Estimated by a model fitted to DFT

P4/mmm CuAu(101) on P42/mnm MgH2(110); surrogate r2SCAN+rVV10 (remark: this method failed a lab check: work of separation); work of separation (WoS): 1.14 J/m²
film of I-43d Y2C3(100) on Pm-3m ScRh3(100); surrogate r2SCAN+rVV10; work of separation (WoS): 3.55 J/m²
Fd-3m MgIn2S4(100) on Fm-3m YN(100); surrogate r2SCAN+rVV10; work of separation (WoS): 0.64 J/m²
P42/mnm TaO2(110) on Im-3m Cr(110); surrogate r2SCAN+rVV10; work of separation (WoS): 2.56 J/m²
Cmcm Zr3AlN(010) on Fm-3m Pt(110); surrogate r2SCAN+rVV10; work of separation (WoS): 6.14 J/m²
Pnma Fe3C(010) on Pbcn Mo2C(010); surrogate r2SCAN+rVV10; work of separation (WoS): 5.2 J/m²
film of Fm-3m Au(100) on Pm-3m Ca3PN(100); surrogate r2SCAN+rVV10 (remark: this method failed a lab check: work of separation); work of separation (WoS): 1.85 J/m²
P4/mmm TaRu(101) on R-3m Ti8C5(01-12); surrogate r2SCAN+rVV10; work of separation (WoS): 4.02 J/m²
film of I4/mmm In(110) on R-3m Bi(0001); surrogate r2SCAN+rVV10; work of separation (WoS): 0.54 J/m²
SrMoO4(112) (scheelite structure) with a Cd(0001) overlayer; surrogate r2SCAN+rVV10 (remark: this method failed a lab check: a work of adhesion's change between two substrates); interfacial cleavage energy: 0.42 J/m²
film of Pm-3m SmRh(110) on P-4m2 InGaAs2(112) [zincblende (110)]; surrogate r2SCAN+rVV10 (remark: this method failed a lab check: work of separation); work of separation (WoS): 1.95 J/m²
Os(0001) on CeO2(110) (fluorite structure); surrogate r2SCAN+rVV10 (remark: this method failed a lab check: a work of adhesion's change between two substrates); interfacial cleavage energy: 1.72 J/m²
film of I4/mmm MoSi2(110) on Fm-3m TiN(100); surrogate r2SCAN+rVV10; work of separation (WoS): 1.83 J/m²
film of Fm-3m HfN(100) on Fm-3m Pd(100); surrogate r2SCAN+rVV10; work of separation (WoS): 4.11 J/m²
Fm-3m InTe(111) on F-43m BeSe(110); surrogate r2SCAN+rVV10 (remark: this method failed a lab check: work of separation); work of separation (WoS): 0.36 J/m²
film of Fm-3m Cu(111) on P63mc CdSe(0001)A; surrogate r2SCAN+rVV10 (remark: this method failed a lab check: work of separation); work of separation (WoS): 1.31 J/m²
film of Fm-3m Pd(111) on P42/mnm SnO2(101); surrogate r2SCAN+rVV10 (remark: this method failed a lab check: work of separation); work of separation (WoS): 2.07 J/m²
O-terminated PdCoO2(0001) (delafossite structure) with a Hf(0001) overlayer; surrogate r2SCAN+rVV10 (remark: this method has passed no lab check, and failed one on pairs that react); interfacial cleavage energy: 6.1 J/m²
Fm-3m Pd(111) on Cmcm Hf3AlN(021); surrogate r2SCAN+rVV10; work of separation (WoS): 5.17 J/m²
film of Ama2 Sr2GeSe4(100) on Fd-3m Y2Ti2O7(110); surrogate r2SCAN+rVV10; work of separation (WoS): 0.83 J/m²
film of Pm-3m ScAl3(100) on Fm-3m SrSe(100); surrogate r2SCAN+rVV10 (remark: this method failed a lab check: work of separation); work of separation (WoS): 0.5 J/m²
film of P6222 NbGe2(10-10) on Pm-3m Ti3AlN(100); surrogate r2SCAN+rVV10; work of separation (WoS): 3.13 J/m²
Pnma MoGe2(100) on P63/mmc Sr(10-10); surrogate r2SCAN+rVV10; work of separation (WoS): 2.14 J/m²
YVO4(110) (zircon structure) with a Ni(111) overlayer; surrogate r2SCAN+rVV10 (remark: this method failed a lab check: a work of adhesion's change between two substrates); interfacial cleavage energy: 1.16 J/m²